orthorhombic Sr<sub>5</sub>Be<sub>10</sub>Sc<sub>4</sub>O<sub>21</sub> (space group No. 44) | ML-r2SCAN meta-GGA | low-frequency dielectric constant: 14
orthorhombic LiGa<sub>2</sub>CuIrPd (space group No. 64) | ML-DFT (PBEsol) | shear modulus μ: 57 GPa
Be2ThGeN4 (space group I-42m) | ML-r2SCAN meta-GGA | low-frequency dielectric constant: 22
trigonal CsK<sub>2</sub>YNb<sub>2</sub>O<sub>8</sub>(01-11) surface (space group No. 156) | ML-r2SCAN meta-GGA | surface energy σ: 0.5 J m-2
orthorhombic MnAu<sub>2</sub>Pt<sub>6</sub> (space group No. 35) | ML-r2SCAN meta-GGA | shear modulus μ: 57 GPa
amorphous Co78P11Mo8B3 | ML-r2SCAN meta-GGA (remark: a learned potential made the glass) | density (d): 8.6 g/cc
BaBe2N2 (space group P-3m1) | an ML model of an optimally tuned hybrid with spin-orbit coupling | predicted energy band gap: 2.0 eV
GeBi6O12 (space group P1), (011) surface | ML-r2SCAN meta-GGA | surface energy σ: 0.4 J m-2
GeO3·H2O (space group P-1) | ML-GW (G0W0 from r2SCAN) | predicted energy band gap: 6.8 eV
Sn (100) on fluorite-type CdF<sub>2</sub> (111) | ML-r2SCAN+rVV10 with HSE06 band edges | electron barrier height: 0.3 eV
monoclinic Sr<sub>2</sub>Ir<sub>2</sub>Zn<sub>3</sub>Ga (space group No. 8) | ML-r2SCAN meta-GGA | Drude plasma energy ħΩ_p: 3.6 eV
LaAg2Al10 (space group Fmmm) | ML-r2SCAN meta-GGA | formation enthalpy: -0.1 eV/atom
NaSc7Hg3S5 (131) surface (space group Cm) | ML-r2SCAN+rVV10 | WF: 3.4 eV
amorphous Si9In17Se74 | ML-r2SCAN with HSE06's shift (remark: a learned potential made the glass; this method failed a lab check) | predicted Tauc band gap: 1.5 eV
orthorhombic Ba<sub>3</sub>Ru<sub>4</sub> (space group No. 71) | ML-r2SCAN meta-GGA | shear modulus μ: 15 GPa
AgZn/Ge (100) contact | ML-r2SCAN with HSE06 band edges (remark: this method failed a lab check) | electron barrier height: 0.7 eV
monoclinic RbNa<sub>3</sub>Ga<sub>4</sub>Se<sub>6</sub>(31-1) surface (space group No. 12) | ML-r2SCAN+rVV10 | VBM depth below vacuum: 4.6 eV
triclinic Si<sub>2</sub>Sn<sub>3</sub>Te<sub>3</sub>P<sub>6</sub>O<sub>34</sub>(010) surface (space group No. 2), from the bulk band edges | ML-HSE06 hybrid DFT | VBM depth below vacuum: 10.0 eV
In<sub>0.5</sub>Al<sub>0.1875</sub>Ga<sub>0.3125</sub>As/Ga<sub>0.625</sub>In<sub>0.375</sub>As heterostructure on a (001) GaSb substrate | ML-HSE06 + SOC (remark: this method failed a lab check) | valence band offset of the first layer with respect to the second layer: -0.2 eV
Sr3CaNiO6 (space group R-3c) | ML-r2SCAN+U and HSE06 | electronic contribution to the dielectric constant: 4.4
cubic Ba<sub>2</sub>SrIn<sub>4</sub>Mo<sub>4</sub> (space group No. 216) | ML-r2SCAN meta-GGA | Drude plasma energy ħΩ_p: 1.8 eV
orthorhombic Cs<sub>2</sub>WO<sub>4</sub> (space group No. 62) | ML-r2SCAN meta-GGA (remark: without LO-TO splitting) | top zone-centre optical mode: 942 cm-1
luzonite-type InGa<sub>3</sub>As<sub>4</sub>, point defect Sn<sub>In</sub> | ML-HSE06 hybrid DFT (remark: further charges may be stable) | ε(0/+1) − E<sub>v</sub>: 1.0 eV
crystalline W<sub>3</sub>Os deposited on Al<sub>2</sub>O<sub>3</sub> | ML-r2SCAN meta-GGA (remark: a learned potential made the glass; this method failed a lab check) | effective work function (EWF): 4.6 eV
YZn<sub>3</sub>/O-terminated diamond (111) contact | ML-r2SCAN meta-GGA | interface energy per unit area: -4.7 J m-2
orthorhombic Ba<sub>6</sub>Zn<sub>9</sub>In<sub>3</sub>Sn<sub>4</sub>Ge<sub>8</sub> (space group No. 31) | ML-r2SCAN meta-GGA | B<sub>0</sub>: 51 GPa
EuSi2 on SiGe(110) | ML-r2SCAN with HSE06 band edges (remark: this method failed a lab check) | electron barrier height: 0.8 eV
Ba2MgUO6 (space group Fm-3m) | ML-r2SCAN meta-GGA (remark: without LO-TO splitting) | top zone-centre optical mode: 745 cm-1
WMo2Fe3Ge3 (space group P3m1) | ML-r2SCAN meta-GGA | shear modulus μ: 105 GPa
amorphous scandium boron aluminum silicon oxide (B/(Sc+B+Al+Si) = 0.25, Al/(Sc+B+Al+Si) = 0.2, Si/(Sc+B+Al+Si) = 0.16) | ML-r2SCAN with HSE06's shift (remark: a learned potential made the glass; this method failed a lab check) | predicted Tauc band gap: 5.9 eV
trigonal Ba<sub>8</sub>PdZr<sub>7</sub>S<sub>24</sub>(10-12) surface (space group No. 164) | ML-r2SCAN meta-GGA | VBM depth below vacuum: 5.1 eV
amorphous Ge44S41Te15 | ML-r2SCAN+rVV10 (remark: a learned potential made the glass) | energy of formation: -0.1 eV/atom